Machine-learning estimates, not calculations

Crystal & Theory & Remark & Result \\
\hline
cubic LaMg$_{2}$(111) with a trigonal Ta$_{2}$C(01$\bar{1}$1) overlayer & surrogate r2SCAN+rVV10 & - & ideal work of separation (W$_{sep}$) 2.72 J m⁻² \\
hexagonal K$_{3}$Sb(0001) with a B2 TbMg(111) overlayer & surrogate r2SCAN+rVV10 & this method failed a lab check: work of separation & ideal work of separation (W$_{sep}$) 0.79 J m⁻² \\
Pa-3 MgTe2(110) on I-42d SiO2(001) & surrogate r2SCAN+rVV10 & - & ideal work of separation (W$_{sep}$) 2.03 J m⁻² \\
Pt(111) on TiSi2(111) (C49 structure) & surrogate r2SCAN+rVV10 & this method has passed no lab check, and failed one on pairs that react & separation work 4.24 J m⁻² \\
Fm-3m TbTe(100) on Cmcm TaB(001) & surrogate r2SCAN+rVV10 & - & ideal work of separation (W$_{sep}$) 2.02 J m⁻² \\
P63/mmc V2AlC(10-10) on I41/amd WB(112) & surrogate r2SCAN+rVV10 & - & ideal work of separation (W$_{sep}$) 2.57 J m⁻² \\
hexagonal BN(0001) with an orthorhombic BaSiO$_{3}$(001) overlayer & surrogate r2SCAN+rVV10 & - & ideal work of separation (W$_{sep}$) 0.4 J m⁻² \\
rhombohedral AlF$_{3}$(01$\bar{1}$2) with a tetragonal HfO$_{2}$(001) overlayer & surrogate r2SCAN+rVV10 & - & ideal work of separation (W$_{sep}$) 1.57 J m⁻² \\
Nb(110)/β-NaFeO2-structured MgSiN$_{2}$(100) interface & surrogate r2SCAN+rVV10 & this method failed its lab check & separation work 2.63 J m⁻² \\
Fm-3m Co(100)/P4/mmm K2PtCl4(201) interface & surrogate r2SCAN+rVV10 & this method failed a lab check: work of separation & ideal work of separation (W$_{sep}$) 0.65 J m⁻² \\
cubic ZrRu(111) with a hexagonal NbAu$_{2}$(10$\bar{1}$0) overlayer & surrogate r2SCAN+rVV10 & - & ideal work of separation (W$_{sep}$) 4.49 J m⁻² \\
tetragonal SnO$_{2}$(100) with a tetragonal AcOBr(001) overlayer & surrogate r2SCAN+rVV10 & - & ideal work of separation (W$_{sep}$) 0.42 J m⁻² \\
X$_{1}$-La$_{2}$SiO$_{5}$(100) with a cubic NaF(100) overlayer & surrogate r2SCAN+rVV10 & - & ideal work of separation (W$_{sep}$) 0.77 J m⁻² \\
trigonal BaMg$_{2}$P$_{2}$(0001) with a monoclinic Ba$_{2}$Bi$_{2}$O$_{5}$(10$\bar{1}$) overlayer & surrogate r2SCAN+rVV10 & - & ideal work of separation (W$_{sep}$) 0.98 J m⁻² \\
P-AuBr(001) with an orthorhombic K$_{2}$Se$_{3}$(100) overlayer & surrogate r2SCAN+rVV10 & - & ideal work of separation (W$_{sep}$) 0.18 J m⁻² \\
rhombohedral Ni$_{3}$Se$_{2}$(11$\bar{2}$0) with a fcc Au(100) overlayer & surrogate r2SCAN+rVV10 & - & ideal work of separation (W$_{sep}$) 2.64 J m⁻² \\
hexagonal WC(10$\bar{1}$1) with an orthorhombic Cu$_{3}$Ge(001) overlayer & surrogate r2SCAN+rVV10 & - & ideal work of separation (W$_{sep}$) 3.39 J m⁻² \\
cubic KCl(100) with an orthorhombic Sr$_{2}$Sn(001) overlayer & surrogate r2SCAN+rVV10 & - & ideal work of separation (W$_{sep}$) 0.34 J m⁻² \\
Cmcm TiSi2(010) on P4/mbm RbAlF4(111) & surrogate r2SCAN+rVV10 & this method failed a lab check: work of separation & ideal work of separation (W$_{sep}$) 0.99 J m⁻² \\
cubic YbHg(100) with an orthorhombic Ti$_{6}$Ge$_{5}$(010) overlayer & surrogate r2SCAN+rVV10 & - & ideal work of separation (W$_{sep}$) 2.33 J m⁻² \\
tetragonal PrOBr(001) with a cubic LiI(100) overlayer & surrogate r2SCAN+rVV10 & - & ideal work of separation (W$_{sep}$) 0.38 J m⁻² \\
orthorhombic VB(001) with a D03 LaMg$_{3}$(111) overlayer & surrogate r2SCAN+rVV10 & - & ideal work of separation (W$_{sep}$) 2.75 J m⁻² \\
Pt(001)/lithium niobate-structured LiTaO$_{3}$(11$\bar{2}$0) interface & surrogate r2SCAN+rVV10 & this method failed a lab check: a work of adhesion's change between two substrates & separation work 1.22 J m⁻² \\
hexagonal Be(0001) with a cubic TaC(100) overlayer & surrogate r2SCAN+rVV10 & - & ideal work of separation (W$_{sep}$) 2.02 J m⁻² \\